Surrogate-model predictions for materials that may not exist (not calculations)

[ML-r2SCAN] ordered FeMg₀.₅Zn₀.₅ (P-1, #2): estimated band gap = 0.0 eV
[ML-rev-vdW-DF2] Sm3AlS6 (Cmc21) (remark: 4f levels left out): estimated band gap = 2.1 eV
[ML-r2SCAN+rVV10] KHf₁₂Ga₃C₆Bi₆ (P-62m, #189): estimated band gap = 0.0 eV
[ML-r2SCAN] SrMnY₁₀ (Pmmm, #47): estimated band gap = 0.0 eV